crystal  method  remark  average cation coordination
amorphous Hf72Zr17Pd11 oxide  ML-r2SCAN+rVV10  a learned potential made the glass  6.30